Machine-learning estimates, not calculations

- ZB GaAs, Co interstitial with Nb at a site normally held by Ga as its nearest neighbour: surrogate HSE06 neutral-state association energy 0.3 eV
- monoclinic Ga2O3, N_O-Ta_Ga complex: surrogate HSE06 binding energy (positive if they attract) (between neutral defects) 1.99 eV
- HfZrO4 [Pc], single Li interstitial and one W atom in place of a host Hf atom on neighbouring sites, an ordered alloy: ML-predicted HSE06 (remark: shallow levels aren't counted) ε(+3/+2) measured down from the conduction band edge 2.58 eV
- zinc-blende SiGe, complex of a Be_Si substitution and Sb replacing a Si atom, an ordered alloy: ML-predicted HSE06 binding energy of the -1 complex 0.61 eV
- 4H-SiC [P63mc], Cl in place of one C atom next to a N atom occupying a C site: ML-predicted HSE06 (remark: shallow levels aren't counted) +4/+3 level relative to the VBM 1.23 eV
- α-quartz SiO2 [P3221], P substituting for O adjacent to the C-on-O substitution: ML-estimated HSE06 energy gain upon C_O(-2) + P_O(-1) → C_O–P_O(-3) -0.62 eV
- rutile SnO2, S_O-V_O pair carrying total charge 0: ML-r2SCAN diffusion barrier 3.1 eV
- diamond cubic elemental silicon [Fd-3m], Ge at a substitutional site complexed with vanadium at a substitutional site: surrogate HSE E_b for Ge_{Si}^0 + vanadium_{Si}^-1 → (Ge_{Si}–vanadium_{Si})^-1 (positive if bound) 0.02 eV
- wurtzite GaN, V_N-Cl_i pair: ML-predicted HSE06 (remark: shallow levels aren't counted) (+2/+1) level measured from the valence band maximum 1.65 eV
- bixbyite Sc2O3, interstitial Nb in charge state +5: ML-r2SCAN energy barrier for diffusion (excluding formation) 2.3 eV
- tungstenite (WS2) [P63/mmc], nearest-neighbour configuration of N at an interstitial site and a single Ni interstitial: ML-estimated HSE06 (remark: shallow levels aren't counted) ε(+1/0) − E_V 0.51 eV
- diamond, extra, interstitial hydrogen atom beside phosphorus substituting for carbon: estimated HSE06 binding energy of the complex formed via P_C(+1) + H_i(+1) → P_C–H_i(+2) -1.22 eV